Compound  Symmetry  System  Method  Remark  Result
Lu2IrCrC  P4/mmm  -  ML-r²SCAN  -  plasma energy ħω_p 3.43 eV
La2Pd4GaGe3  P-4m2  -  ML-r²SCAN  -  plasma energy ħω_p 4.35 eV
PbFCl-type LaSF(101) on a cubic PbTiO3(100) substrate, fit 2  -  -  ML-r²SCAN+rVV10  this method failed a lab check  work of separation 1.27 J m⁻²
YB12 on Si(110), with segregated Ba  -  -  ML-r²SCAN with HSE06 band edges  this method failed a lab check  n-type Schottky barrier 0.39 eV
cubic Ar(100) on top of tetragonal AlInP2(112) [zincblende (110)]  -  -  ML-r²SCAN+rVV10 with HSE06 band edges  -  band offset VBM(film) − VBM(substrate) -5.38 eV
SrS3  P-421m  As substituting for S  ML-HSE  further charges may be stable  acceptor ionization energy (0/−1) 1.23 eV
BaGaN  P4/nmm  -  ML-r²SCAN  -  formation energy -0.58 eV atom⁻¹
cubic NaF(100) on top of α-GaGeTe(0001)  -  -  ML-r²SCAN+rVV10 with HSE06 band edges  -  band offset VBM(film) − VBM(substrate) -3.90 eV
β-Ga2O3(-201) covered by Sr  -  -  ML-r²SCAN with HSE06 band edges  this method failed a lab check  n-type Schottky barrier -0.32 eV
Gd2YAs3O12  P4/mbm  -  ML-G0W0 with spin-orbit coupling  -  estimated energy gap 6.51 eV
Pb8Zr5Si3O24  Pm  neutral O vacancy, O-rich  ML-r²SCAN  -  formation enthalpy 4.73 eV
Be6BN4  P-3m1  -  ML-r²SCAN  -  bulk modulus 211 GPa
diamond(001) covered by LaNi3  -  -  ML-r²SCAN with HSE06 band edges  this method failed a lab check  n-type Schottky barrier 4.19 eV
Nb(110)/single-layer GaSe junction  -  -  ML-r²SCAN+rVV10 with HSE06 band edges  this method failed a lab check  n-type Schottky barrier 1.47 eV
NaSr5Al5N2  Cc  -  ML-r²SCAN  -  shear modulus μ 25.5 GPa
Tm3YO6  Cmc21  (100) surface  ML-r²SCAN  4f levels left out  valence band maximum below the vacuum level 4.65 eV